Values estimated by a neural network for known or invented materials (not simulated directly):

ML-r2SCAN+rVV10 run on amorphous (Ta2O5)0.423(B2O3)0.203(HfO2)0.374 (remark: a learned potential made the glass) finished: modulus of elasticity = 88 GPa
ML-r2SCAN run on amorphous Fe34Co18B19C29 (remark: a learned potential made the glass; the modulus is about 15% above a fully relaxed glass's) finished: modulus of elasticity = 196 GPa
ML-r2SCAN+rVV10 run on amorphous Ge67Zn26Ga7 oxide (remark: a learned potential made the glass) finished: modulus of elasticity = 66 GPa
ML-r2SCAN+rVV10 run on amorphous (Ga2O3)0.267(SnO2)0.519(In2O3)0.215 (remark: a learned potential made the glass) finished: modulus of elasticity = 120 GPa
ML-r2SCAN+rVV10 run on amorphous SiNbGeOx (Si:Nb:Ge = 47:35:18) (remark: a learned potential made the glass) finished: modulus of elasticity = 56 GPa
ML-r2SCAN+rVV10 run on amorphous (SnO2)0.607(Ga2O3)0.149(MgO)0.202(In2O3)0.042 (remark: a learned potential made the glass) finished: modulus of elasticity = 128 GPa
ML-r2SCAN+rVV10 run on amorphous Zn51Ge37Se12 oxide (remark: a learned potential made the glass) finished: modulus of elasticity = 72 GPa
ML-r2SCAN+rVV10 run on amorphous B6C94 (ρ = 2.408 g/cm³) (remark: a learned potential made the glass) finished: modulus of elasticity = 327 GPa
ML-r2SCAN+rVV10 run on amorphous Si70Mg30 oxynitride with 48% N (remark: a learned potential made the glass) finished: modulus of elasticity = 153 GPa
ML-r2SCAN+rVV10 run on amorphous Y36Co32Ti32 oxide (remark: a learned potential made the glass) finished: modulus of elasticity = 114 GPa
ML-r2SCAN+rVV10 run on amorphous Al58Cr18Mo16Ti8 oxide (remark: a learned potential made the glass) finished: modulus of elasticity = 106 GPa
ML-r2SCAN+rVV10 run on amorphous In25Ag6S69 (remark: a learned potential made the glass) finished: modulus of elasticity = 32.3 GPa